According to ML-r2SCAN+rVV10, Cu at infinite dilution in Sb (#12) has an E_sol relative to the pure solute element of 0.83 eV. According to ML-r2SCAN, Cr at infinite dilution in Ag has an E_sol relative to the pure solute element of 0.70 eV.